Approximate values from a learned model for known or invented materials:

ML-r²SCAN run on monoclinic Ga2Mo7 intermetallic [P21/m] finished: predicted band gap = 0.00 eV
ML-r²SCAN+rVV10 run on tetragonal Ag4GaSb5 (silver gallium antimonide) [I4/m] finished: predicted band gap = 0.00 eV